ML estimates for possibly hypothetical materials (not calculations).

compound, symmetry, functional, cohesive energy [eV/atom]
Al5Ga3NiS2, "P4/mnc, No. 128", ML-r2SCAN meta-GGA, 3.77
Ti4AuAlC2, "P-6m2, No. 187", ML-r2SCAN meta-GGA, 5.94
Ti12Ge9W3N22, "R3, No. 146", ML-r2SCAN meta-GGA, 5.82
PtGe3Sn2, P1, ML-r2SCAN meta-GGA, 4.14
Mg3UPa2Te9Rh3, "P21, No. 4", ML-r²SCAN+rVV10, 4.50
VCrSi4, P2, ML-r2SCAN meta-GGA, 4.78
Hf5Al4, "P63/mcm, No. 193", ML-r2SCAN meta-GGA, 5.47
La2In3Sn9B4Rh12, "Fmmm, No. 69", ML-r2SCAN meta-GGA, 5.05
Ca3AuO, Pm-3m, ML-r2SCAN meta-GGA, 4.09
Mg2AuRhAs2, Ibam, ML-r2SCAN meta-GGA, 3.47
Ru2Zn3, "P-3m1, No. 164", ML-r²SCAN+rVV10, 3.66
C15H13SeS5, "P1, No. 1", ML-r²SCAN+rVV10, 4.80
Ta2Ir3, C2/c, ML-r2SCAN meta-GGA, 7.95
Fe4Ni5Ga10, "P4/m, No. 83", ML-r2SCAN meta-GGA, 3.91
Na15ScAl3O14, "P21/c, No. 14", ML-r2SCAN meta-GGA, 4.25
Ti6In2Co17SiRu, "P-6, No. 174", ML-r2SCAN meta-GGA, 4.84
IrPd3Pt4, "I4/mmm, No. 139", ML-r2SCAN meta-GGA, 5.30
Cs2ScBr4F2, "C2/m, No. 12", ML-r²SCAN+rVV10, 3.84
TaV2Pt, "Ama2, No. 40", ML-r2SCAN meta-GGA, 6.21
Cu3WO6, "P21/c, No. 14", ML-r2SCAN meta-GGA, 5.01
LiZr2In3, "Cmcm, No. 63", ML-r2SCAN meta-GGA, 3.70
NaScO2, "R-3m, No. 166", ML-r²SCAN+rVV10, 5.93
Li3Hf2V5PbO10, "P-4m2, No. 115", ML-r2SCAN meta-GGA, 5.90
SrMgIr4Au2, R-3m, ML-r2SCAN meta-GGA, 5.03
Ge2ClF3, "P212121, No. 19", ML-r²SCAN+rVV10, 3.89
Cu5O, Cmme, ML-r2SCAN meta-GGA, 3.89
HfFeGa, "F-43m, No. 216", ML-r2SCAN meta-GGA, 4.85
Sr11Ag12MgSc12Te36, "Imm2, No. 44", ML-r2SCAN meta-GGA, 3.85
LiPbSCl, I212121, ML-r²SCAN+rVV10, 3.54
Tl2ScSbSe4, "R-3m, No. 166", ML-r²SCAN+rVV10, 3.72
HfZr2P2N2, "R-3m, No. 166", ML-r2SCAN meta-GGA, 6.48
NiO4, "C2/c, No. 15", ML-r²SCAN+rVV10, 3.71